# Machine-learning estimates for known or invented materials (not simulated directly)

rhombohedral Sb (space group R-3m), isolated Ba solute atom; ML-r²SCAN+rVV10; enthalpy of solution from the pure element: -1.12 eV
a-Si0.68Al0.27Ti0.05O1.5N0.24; an ML model of a learned potential; mass density: 2.50 g cm⁻³
trigonal Ca3Ag2Cd2P4(0001) (space group P-3m1); ML-r²SCAN+rVV10; valence band maximum below the vacuum level: 3.66 eV
In0.4375Ga0.5625As/In0.125Al0.0625Ga0.8125As on GaAs(001); ML-HSE06 + spin-orbit coupling (remark: this method failed a lab check); valence band offset of In0.4375Ga0.5625As with respect to In0.125Al0.0625Ga0.8125As: 0.14 eV
RbErS2(10-11) [R-3m] grown on CsS(101) [Immm], lattice match 3; ML-r²SCAN+rVV10 (remark: this method failed a lab check); work of separation W_sep: 0.38 J/m2
a-Si0.51Al0.3B0.19O1.11N0.43; ML-r²SCAN+rVV10 (remark: a learned potential made the glass); mass density: 2.58 g cm⁻³
ZrO2/Ru3Mo interface; ML-r²SCAN (remark: a learned potential made the glass; this method failed a lab check); WF_eff: 4.36 eV
film of YS on β-Ga2O3(100); ML-r²SCAN with HSE06 band edges (remark: this method failed a lab check); n-type Schottky barrier: 0.11 eV